Surrogate-model predictions

I4̄2d CuBS₂(101)/R3̄m Bi₂Te₃(0001) interface; surrogate r2SCAN+rVV10; W_sep: 0.5 J/m^2
Fd3̄m YNi₂(110)/Pnma Co₂Si(001) interface; surrogate r2SCAN+rVV10; W_sep: 4.56 J/m^2
Cmcm ZrSi₂(001)/P3̄1c Ti₃O(101̄1) interface; surrogate r2SCAN+rVV10; W_sep: 3.28 J/m^2
Pm3̄n W(110)/I4̄ ZnGa₂S₄(100) interface; surrogate r2SCAN+rVV10 (remark: this method failed a lab check: work of separation); W_sep: 2.23 J/m^2
Fd3̄m LaRh₂(110)/Fm3̄m SrO(100) interface; surrogate r2SCAN+rVV10 (remark: this method failed a lab check: work of separation); W_sep: 1.47 J/m^2
I41md NbP(103) on P63/mmc La(0001); surrogate r2SCAN+rVV10; W_sep: 2.93 J/m^2
P6₃/mmc Er(101̄0)/Fdd2 Y₃Ge₅(011) interface; surrogate r2SCAN+rVV10; W_sep: 2.66 J/m^2
I4/m Nb5Te4(100) on Ama2 Sr2GeSe4(010); surrogate r2SCAN+rVV10 (remark: this method failed a lab check: work of separation); W_sep: 0.6 J/m^2